# Approximate values from a learned model for possibly hypothetical materials (not calculations)

We ran ML-r²SCAN on the Al_Si + Si_Al antisite pair in AlSi in #191 (charge: 0) and found that its energy to exchange two nearby atoms is 0.75 eV.
When the Fe_Ga + Ga_Fe antisite pair in GaFeCo3Au3N8 in #119 (charge: 0) is calculated with ML-r²SCAN, the energy to exchange two nearby atoms is 0.07 eV.